Output of a DFT surrogate for real and hypothetical materials (not simulated directly).

Calculations on Sn3Rh deposited on SiO2 with ML-DFT-r2SCAN (remark: a learned potential made the glass; this method failed a lab check) yield an effective work function of 4.21 eV.

With ML-DFT-r2SCAN, we obtain for largely disordered Ni3Hf deposited on HfSiO4, interfacial oxygen 7 nm⁻² (remark: a learned potential made the glass; this method failed a lab check) an effective work function of 4.58 eV.

With ML-DFT-r2SCAN, we obtain for ZrV deposited on Al2O3 (remark: a learned potential made the glass; this method failed a lab check) an effective work function of 3.61 eV.

With ML-DFT-r2SCAN, we obtain for Pb deposited on SiO2 (remark: a learned potential made the glass; this method failed a lab check) an effective work function of 3.89 eV.

Calculations on ZrAl deposited on SiO2 with ML-DFT-r2SCAN (remark: a learned potential made the glass; this method failed a lab check) yield an effective work function of 3.87 eV.

With ML-DFT-r2SCAN, we obtain for Ta3Fe on amorphous HfO2 (remark: a learned potential made the glass; this method failed a lab check) an effective work function of 3.74 eV.

Calculations on crystalline Mo3VN4 deposited on Al2O3, interfacial oxygen 4.5 nm⁻² with ML-DFT-r2SCAN (remark: a learned potential made the glass; this method failed a lab check) yield an effective work function of 5.35 eV.

Calculations on largely disordered MoCu deposited on Al2O3 with ML-DFT-r2SCAN (remark: a learned potential made the glass; this method failed a lab check) yield an effective work function of 4.13 eV.

With ML-DFT-r2SCAN, we obtain for TaRu deposited on Al2O3, interfacial oxygen 2 nm⁻² (remark: a learned potential made the glass; this method failed a lab check) an effective work function of 4.26 eV.

Calculations on crystalline TaTiN2 deposited on HfO2, interfacial oxygen 7 nm⁻² with ML-DFT-r2SCAN (remark: a learned potential made the glass; this method failed a lab check) yield an effective work function of 5.18 eV.

With ML-DFT-r2SCAN, we obtain for largely disordered IrW on amorphous ZrO2 with 4.5 O/nm² between them (remark: a learned potential made the glass; this method failed a lab check) an effective work function of 4.67 eV.

With ML-DFT-r2SCAN, we obtain for crystalline Ta3Ru deposited on Al2O3 (remark: a learned potential made the glass; this method failed a lab check) an effective work function of 4.11 eV.

Calculations on largely disordered Y3Ir deposited on Al2O3 with ML-DFT-r2SCAN (remark: a learned potential made the glass; this method failed a lab check) yield an effective work function of 3.29 eV.

With ML-DFT-r2SCAN, we obtain for Ta on amorphous HfSiO4 with 7 O/nm² between them (remark: a learned potential made the glass; this method failed a lab check) an effective work function of 4.24 eV.

Calculations on crystalline HfYC2 on amorphous HfO2 with 4.5 O/nm² between them with ML-DFT-r2SCAN (remark: a learned potential made the glass; this method failed a lab check) yield an effective work function of 3.48 eV.

Calculations on crystalline MoAlC2 on amorphous HfO2 with ML-DFT-r2SCAN (remark: a learned potential made the glass; this method failed a lab check) yield an effective work function of 3.87 eV.

Calculations on crystalline MoNb deposited on HfO2 with ML-DFT-r2SCAN (remark: a learned potential made the glass; this method failed a lab check) yield an effective work function of 3.89 eV.

With ML-DFT-r2SCAN, we obtain for LaSn deposited on SiO2 (remark: a learned potential made the glass; this method failed a lab check) an effective work function of 3.18 eV.

Calculations on Al3V deposited on Al2O3 with ML-DFT-r2SCAN (remark: a learned potential made the glass; this method failed a lab check) yield an effective work function of 3.70 eV.

Calculations on HfRh deposited on Al2O3 with ML-DFT-r2SCAN (remark: a learned potential made the glass; this method failed a lab check) yield an effective work function of 3.93 eV.

With ML-DFT-r2SCAN, we obtain for IrPt on amorphous ZrO2 with 7 O/nm² between them (remark: a learned potential made the glass; this method failed a lab check) an effective work function of 6.07 eV.

With ML-DFT-r2SCAN, we obtain for Ba3Au deposited on ZrO2, interfacial oxygen 7 nm⁻² (remark: a learned potential made the glass; this method failed a lab check) an effective work function of 3.64 eV.

With ML-DFT-r2SCAN, we obtain for crystalline TaZnN2 deposited on HfSiO4 (remark: a learned potential made the glass; this method failed a lab check) an effective work function of 4.39 eV.

With ML-DFT-r2SCAN, we obtain for crystalline V3MoN4 on amorphous ZrO2 with 7 O/nm² between them (remark: a learned potential made the glass; this method failed a lab check) an effective work function of 5.32 eV.

Calculations on Sc3Be deposited on HfO2, interfacial oxygen 2 nm⁻² with ML-DFT-r2SCAN (remark: a learned potential made the glass; this method failed a lab check) yield an effective work function of 3.38 eV.

With ML-DFT-r2SCAN, we obtain for largely disordered CaCd deposited on Al2O3 (remark: a learned potential made the glass; this method failed a lab check) an effective work function of 3.27 eV.

With ML-DFT-r2SCAN, we obtain for crystalline Pd deposited on HfSiO4 (remark: a learned potential made the glass; this method failed a lab check) an effective work function of 5.40 eV.

With ML-DFT-r2SCAN, we obtain for NbSi deposited on HfO2 (remark: a learned potential made the glass; this method failed a lab check) an effective work function of 3.94 eV.

With ML-DFT-r2SCAN, we obtain for Al3Mg deposited on HfSiO4 (remark: a learned potential made the glass; this method failed a lab check) an effective work function of 3.74 eV.

Calculations on Sc3Al on amorphous ZrO2 with ML-DFT-r2SCAN (remark: a learned potential made the glass; this method failed a lab check) yield an effective work function of 3.61 eV.

With ML-DFT-r2SCAN, we obtain for crystalline Ta3Zr deposited on ZrO2 (remark: a learned potential made the glass; this method failed a lab check) an effective work function of 3.67 eV.